compound, symmetry, case, theory, result
Au2ZnSiS4, "P-42c, #112", (116) surface plane, ML-r2SCAN+rVV10, surface energy per unit area 0.42 J/m2
TaZr2La3N6, "C2/m, #12", -, ML-r²SCAN, resistivity ρ at 300 K 34.1 μΩ-cm